* monolayer α-In2Se3 (octahedral In down)/Sb(0001): ML-r²SCAN+rVV10 work of separation without relaxation 0.29 J/m²
* monolayer MoTe2/Ti(0001): ML-r²SCAN+rVV10 work of separation without relaxation 1.61 J/m²
* monolayer WSSe (S side down)/Pd(111): ML-r²SCAN+rVV10 work of separation without relaxation 1.32 J/m²
* monolayer h-BN/Tl(10-10): ML-r²SCAN+rVV10 work of separation without relaxation 0.26 J/m²
* monolayer arsenene/NbN(100): ML-r²SCAN+rVV10 work of separation without relaxation 1.36 J/m²
* monolayer SnSe/HfSiS: ML-r²SCAN+rVV10 work of separation without relaxation 0.38 J/m²
* monolayer PbI2/Pb(100): ML-r²SCAN+rVV10 work of separation without relaxation 0.22 J/m²
* monolayer ZrS2/Mg(0001): ML-r²SCAN+rVV10 work of separation without relaxation 1.10 J/m²